Approximate values from a learned model for materials that may not exist (not calculations):

With ML-r²SCAN, we obtain for the (111) Ag9BS6 surface (#1) an IP of 5.45 eV.
Calculations on the (101) Sr2IrNbO6 surface (#14) with ML-r²SCAN yield an IP of 3.43 eV.
Calculations on the (-111) Fr4Cs6Rb5In5F30 surface (#2) with ML-r²SCAN yield an IP of 6.50 eV.
With ML-r2SCAN+rVV10, we obtain for the (0001) KBaBi surface (#194) an IP of 2.25 eV.
With ML-r²SCAN, we obtain for the (1-10) Lu4Cd2SnBi2O14 surface (#1) an IP of 5.44 eV.
Calculations on the (10-3) K4ZnBi2 surface (#11) with ML-r2SCAN+rVV10 yield an IP of 2.57 eV.
Calculations on the (111) La2CoPbO6 surface (#14) with ML-r²SCAN yield an IP of 5.21 eV.
With ML-r²SCAN, we obtain for the (010) surface of CsYF4 (Cmcm) an IP of 7.26 eV.